ML estimates for real and hypothetical materials (not first-principles results).

| Formula | Space group | Case | Functional | Remark | Result |
|---|---|---|---|---|---|
| GaAs/Al0.375Ga0.625As on InP(001) | - | - | ML-HSE06 + spin-orbit coupling | this method failed a lab check | hole barrier from the first layer into the second 0.21 eV |
| MgSiAg2GeBiTe6 | P4mm | - | ML-r²SCAN+rVV10 | - | shear modulus 19.7 GPa |
| Sr2Si(100)/BaZrO3(110) heterojunction, coincidence cell 2 | - | - | ML-r²SCAN+rVV10 with HSE06 band edges | - | valence offset (film less substrate) 4.15 eV |
| CaPd4Ga | Cmmm, No. 65 | (311) surface plane | ML-r2SCAN | - | work function 4.10 eV |
| K4CdNP | Pbcn, No. 60 | - | ML-r²SCAN+rVV10 | - | hole mass 2.80 m_e |
| amorphous Sc2O3 on monolayer WS2 | - | - | ML-r²SCAN with hybrid band edges | a learned potential made the glass; this method failed a lab check | electron barrier 2.37 eV |
| Y4OsBr4 | C2/c, No. 15 | absolute temperature 300 K | ML-r²SCAN+rVV10 | - | isotopically pure lattice thermal conductivity 1.70 W/(m K) |
| Pb(100)/1L MoSSe (S side down) | - | - | ML-r²SCAN+rVV10 with HSE06 band edges | this method failed a lab check | electron barrier 0.27 eV |
| Rb3SbS3 | P2_13, No. 198 | - | ML-G0W0 with spin-orbit coupling | - | estimated band gap 4.48 eV |
| AtCl | Cmc2_1, No. 36 | - | ML-HSE06 | - | estimated band gap 2.14 eV |
| BaMg2Nb6CuTc2 | P-6m2, No. 187 | neutral Cu vacancy defect, Cu-rich growth conditions | ML-r2SCAN | - | formation energy 1.60 eV |
| As3O7Cl | Cmmm, No. 65 | - | ML-HSE06 | - | estimated band gap 2.10 eV |